About these data: all values are estimated by a machine-learned model of the named method and are neither calculated nor measured. Some random noise has been added.

Using ML-estimated HSE06, we find that the association energy (energy released on pairing, with all species neutral) for one F atom in an interstitial position immediately neighbouring an extra N atom between lattice sites in SiGe is 1.42 eV.
At the ML-estimated HSE06 level, the neutral-state binding energy for an extra Ni atom between lattice sites adjacent to a single F interstitial in rhombohedral LaAlO3 is 3.8 eV.
Within the ML-estimated HSE06 approximation, the defect-pair binding energy for a complex of B on the Zn sublattice and Ni on the Zn sublattice at nearest-neighbour separation in ZnO (remark: all defects neutral) takes the value about 1.3 eV.
We consider a pair of adjacent defects in silicon comprising Cr on the Si sublattice and interstitial H, for which the ML-estimated HSE06 pair binding energy (energy of the isolated neutral defects minus that of the neutral pair) is about 2.0 eV.
Q: What is the ML-estimated HSE06 pair binding energy (energy of the isolated neutral defects minus that of the neutral pair) for interstitial Mn and Ta at a site normally held by Si side by side in SiGe, ordered as zinc blende (the real alloy is random)? A: 1.77 eV.
At the ML-estimated r2SCAN level, the segregation energy for the S-on-Ge substitution at the buried interface of GdSi-covered Ge(110) (remark: an idealized interface) is -5.2 eV.
The short answer is that the ML-estimated r2SCAN interface segregation energy for substitutional Bi in the interfacial region of amorphous Nb0.9Ti0.1O2.45/SiGe(001) (remark: an idealized interface; a learned potential made the glass) is -1.45 eV.
Within the ML-estimated HSE06 approximation, the pair binding energy (neutral charge states, negative if unbound) for the Al_i defect immediately neighbouring a single Zr atom replacing Si in silicon takes the value 1.59 eV.
For the B-on-Si substitution at the junction of LaGe (relaxed from COD 7222537) and Si(001) (remark: an idealized interface), we find the ML-estimated r2SCAN dopant segregation energy (best interface site relative to the semiconductor interior, negative if the interface is preferred) to be -0.3 eV.
Going by ML-estimated r2SCAN, the segregation energy (minimum dopant energy over interface sites minus its energy within the semiconductor) for the Ti_i defect at the interface of HfRh3 on Si(111) (remark: an idealized interface) should be -2.3 eV.
Applied to Ge with a single O atom replacing Ge sitting right next to substitutional Mo on the Ge site (remark: all defects neutral), ML-estimated HSE06 gives the pairwise binding energy as about 2.15 eV.
Evaluating the relaxed interfacial work of separation for a film of Cr(110) on α-cristobalite-type SiO2(111) with 1.3e15 N atoms per square centimetre at the interface (remark: not checked against measurements) with ML-estimated r2SCAN gives about 0.2 J/m².
In the ML-estimated r2SCAN+rVV10 description of a film of Ag(111) on ruthenium diboride-type OsB2(210) with P at a coverage of 0.89 ML at the interface (remark: this method has passed no lab check, and failed one on pairs that react), the relaxed work of separation is 1.1 J/m2.
The short answer is that the ML-estimated r2SCAN interfacial segregation energy for an interface between Ti3Sb and Si(001) containing Ga occupying one Si site (remark: an idealized interface) is about -1.0 eV.
If you need the work of separation (relaxed, with the impurity staying on whichever surface gives the lower energy) for Cd(0001) on ZrO2(100) (polar orthorhombic hafnia structure) with 10.4 F atoms per square nanometre where the two meet (remark: this method failed a lab check: a work of adhesion's change between two substrates), ML-estimated r2SCAN+rVV10 gives 1.3 J/m².
